Within ML-r2SCAN meta-GGA, orthorhombic intermetallic ScMgZrIn (Pmmm) is found to have an rms electron group velocity at EF of 3.88 ×10⁵ m/s.

tetragonal BaCuZnP2 (barium copper zinc phosphide) (I-4m2) was studied in ML-r2SCAN meta-GGA, where its rms electron group velocity at EF equals 5.05 ×10⁵ m/s.

Within ML-r2SCAN meta-GGA, triclinic CEuS8Ti10 (P1) is found to have an rms electron group velocity at EF of 1.70 ×10⁵ m/s.

orthorhombic intermetallic HfFe4Re2W (Fmm2) was studied in ML-r2SCAN meta-GGA, where its rms electron group velocity at EF equals 2.28 ×10⁵ m/s.

rhombohedral Au2Ba10CuPd4Si3 (R32) was studied in ML-r2SCAN meta-GGA, where its rms electron group velocity at EF equals 2.40 ×10⁵ m/s.

Within ML-r2SCAN meta-GGA, tetragonal intermetallic TiCo5Au2 (I4/mmm) is found to have an rms electron group velocity at EF of 3.93 ×10⁵ m/s.

Within ML-r2SCAN meta-GGA, rhombohedral Dy5Hf3N8 (dysprosium hafnium nitride) (R-3m) is found to have an rms electron group velocity at EF of 9.6 ×10⁵ m/s.

Within ML-r2SCAN meta-GGA, tetragonal Ti2Ag2B (titanium silver boride) (P4/mbm) is found to have an rms electron group velocity at EF of 2.88 ×10⁵ m/s.